Estimates for ideal, clean interfaces

CsCl-type TiRe(100) deposited on λ-LaBO3(101) by ML-predicted r2SCAN+rVV10 (remark: this method failed a lab check: work of separation) → work of separation 1.36 J/m²
cubic PbS(111) deposited on cubic C(111) by ML-predicted r2SCAN+rVV10 → work of separation 1.14 J/m²
orthorhombic FeP2(001) deposited on hexagonal InGaO3(0001) by ML-predicted r2SCAN+rVV10 → work of separation 1.59 J/m²
cubic Fe(110) deposited on cubic BaMoO3(100) by ML-predicted r2SCAN+rVV10 → work of separation 2.83 J/m²
I4/mmm Pt2Si(100) on P63/mmc Ta2AlC(0001) by ML-predicted r2SCAN+rVV10 → work of separation 4.64 J/m²
P63/mmc Ta2GaC(0001) on P63/mcm Y5Si3(0001) by ML-predicted r2SCAN+rVV10 → work of separation 3.63 J/m²
monoclinic Pd7Se2(10-1) deposited on tetragonal CaMoO4(001) by ML-predicted r2SCAN+rVV10 (remark: this method failed a lab check: work of separation) → work of separation 0.73 J/m²
Cu3Au-type HfIr3(111) deposited on rhombohedral AlF3(0001) by ML-predicted r2SCAN+rVV10 (remark: this method failed a lab check: work of separation) → work of separation 1.34 J/m²
cubic FeRh(100) deposited on spinel ZnRh2O4(100) by ML-predicted r2SCAN+rVV10 (remark: this method failed a lab check: work of separation) → work of separation 4.61 J/m²
La(001) on a MoSi-terminated A15-type Mo3Si(001) substrate by ML-predicted r2SCAN+rVV10 (remark: this method has passed no lab check, and failed one on pairs that react) → work of separation 2.93 J/m²
cubic ZnSe(110) deposited on rhombohedral RbTmS2(0001) by ML-predicted r2SCAN+rVV10 → work of separation 0.18 J/m²
K(110) on a rutile-type MgF2(101) substrate by ML-predicted r2SCAN+rVV10 (remark: this method failed a lab check: a work of adhesion's change between two substrates) → work of separation 0.35 J/m²